Estimated by a model fitted to DFT

When the first-neighbour pair formed by the As-on-Si substitution and the As-on-C substitution in 4H-SiC (P63mc) is calculated with ML-predicted HSE06, the pair binding energy (As_C(+1) + As_Si(+1) → As_C–As_Si(+2)) is -0.53 eV.
We ran ML-HSE06 on the 1NN complex of As substituting for N with I substituting for N in wurtzite GaN (P63mc) and found that its binding energy evaluated at the conduction band's bottom is 0.18 eV.
We ran ML-estimated HSE06 on the nearest-neighbour pair of Pt at a site normally held by Ge and one As atom in place of a host Ge atom in diamond-cubic Ge and found that its energy lowering upon pairing, As_Ge(+1) + Pt_Ge(-1) → As_Ge–Pt_Ge(0) is 0.59 eV.
We ran ML-estimated HSE06 on B at a site normally held by Zr as a nearest neighbour of an extra Cl atom between lattice sites in monoclinic ZrO2 and found that its complex binding energy, B_Zr(-1) + Cl_i(0) → B_Zr–Cl_i(-1) is 1.36 eV.